Estimated by a model fitted to DFT

Compound	Space group	Case	Method	Migration barrier [eV]
rutile SnO₂	-	I hopping between interstitial positions, q=-1	ML-hybrid DFT (HSE06)	0.69
3C-SiC	-	Ti hopping between interstitial positions, q=+1	surrogate DFT (r2SCAN)	2.36
GaP	F-43m	Ru migration by the interstitial mechanism, zinc-blende, charge +4	ML-DFT (r2SCAN)	1.94
corundum Al₂O₃	-	Mn hopping between interstitial positions, q=0	estimated DFT (r2SCAN)	2.34
zinc-blende GaSb	-	Co hopping between interstitial positions, q=+3	estimated DFT (r2SCAN)	0.88
zinc-blende CdTe	-	Co hopping between interstitial positions, q=+1	surrogate DFT (r2SCAN)	0.5
polar orthorhombic HfO₂	-	P hopping between interstitial positions, q=+1	estimated hybrid DFT (HSE06)	1.19
zinc-blende InP	-	V_In-mediated Nb_In diffusion, q=-2	ML-estimated hybrid DFT (HSE06)	1.93
rutile GeO₂	-	S hopping between interstitial positions, q=+4	ML-estimated hybrid DFT (HSE06)	2.21
zinc-blende ZnTe	-	Si hopping between interstitial positions, q=0	ML-predicted DFT (r2SCAN)	0.55
bixbyite In₂O₃	-	Co hopping between interstitial positions, q=+1	ML-predicted hybrid DFT (HSE06)	0.82
La2O3	P-3m1	Cl migration by the interstitial mechanism, hexagonal, charge +1	ML-estimated DFT (r2SCAN)	1.2